Surrogate-model predictions

{"formula": "alpha-Al2O3", "sg": "R-3c", "case": "single Ni interstitial in the first coordination shell of a single Ti atom replacing Al", "xc": "ML-predicted HSE06", "remark": "shallow levels aren't counted", "transition level below conduction band (0/-1) [eV]": 2.03}